{"formula": "a-(ZnO)₀.₅₇(HfO₂)₀.₄₃", "xc": "ML-r2SCAN+rVV10", "remark": "a learned potential made the glass", "density ρ [g cm⁻³]": 7.6}
{"formula": "amorphous Co40B49Si11", "xc": "ML-DFT-r2SCAN", "remark": "a learned potential made the glass", "density ρ [g cm⁻³]": 6.5}
{"formula": "a-Al₀.₇Sr₀.₁₉Si₀.₁₁O₁.₀₂₆N₀.₂₈₉", "xc": "ML-r2SCAN+rVV10", "remark": "a learned potential made the glass", "density ρ [g cm⁻³]": 3.3}
{"formula": "amorphous In54Sr19Te16Ba11 oxide", "xc": "ML-r2SCAN+rVV10", "remark": "a learned potential made the glass", "density ρ [g cm⁻³]": 5.9}
{"formula": "a-Zr₃₀Se₇₀ (at.%)", "xc": "ML-r2SCAN+rVV10", "remark": "a learned potential made the glass", "density ρ [g cm⁻³]": 5.1}
{"formula": "amorphous Sn68Zr32 oxide", "xc": "ML-r2SCAN+rVV10", "remark": "a learned potential made the glass", "density ρ [g cm⁻³]": 6.2}
{"formula": "amorphous Mo₇₃Ti₁₅Pt₁₂ alloy (at.%)", "xc": "ML-DFT-r2SCAN", "remark": "a learned potential made the glass", "density ρ [g cm⁻³]": 10.4}
{"formula": "a-Na₀.₇₃Nb₀.₂₇O₀.₅₆₄N₀.₃₁₇", "xc": "ML-r2SCAN+rVV10", "remark": "a learned potential made the glass", "density ρ [g cm⁻³]": 3.4}
{"formula": "a-Ge₁₅Te₃₉Se₄₆ (at.%)", "xc": "ML-r2SCAN+rVV10", "remark": "a learned potential made the glass", "density ρ [g cm⁻³]": 4.9}
{"formula": "a-(SnO₂)₀.₃₄(SiO₂)₀.₂₆(WO₃)₀.₂(HfO₂)₀.₂", "xc": "ML-r2SCAN+rVV10", "remark": "a learned potential made the glass", "density ρ [g cm⁻³]": 5.7}
{"formula": "a-B₀.₈₃Y₀.₁₇O₀.₆N₀.₆", "xc": "ML-r2SCAN+rVV10", "remark": "a learned potential made the glass", "density ρ [g cm⁻³]": 2.9}
{"formula": "amorphous Y58Co42 oxide", "xc": "ML-r2SCAN+rVV10", "remark": "a learned potential made the glass", "density ρ [g cm⁻³]": 5.4}
{"formula": "a-SiYAlOx (Si:Y:Al = 47:41:12)", "xc": "ML-r2SCAN+rVV10", "remark": "a learned potential made the glass", "density ρ [g cm⁻³]": 3.7}
{"formula": "amorphous P48Al43K9 oxide", "xc": "ML-r2SCAN+rVV10", "remark": "a learned potential made the glass", "density ρ [g cm⁻³]": 2.5}
{"formula": "a-(HfO₂)₀.₅₁₉(ZnO)₀.₃₇₆(In₂O₃)₀.₁₀₅", "xc": "ML-r2SCAN+rVV10", "remark": "a learned potential made the glass", "density ρ [g cm⁻³]": 7.9}
{"formula": "a-(SnO₂)₀.₆₉₃(Al₂O₃)₀.₁₈₃(In₂O₃)₀.₁₂₄", "xc": "ML-r2SCAN+rVV10", "remark": "a learned potential made the glass", "density ρ [g cm⁻³]": 5.9}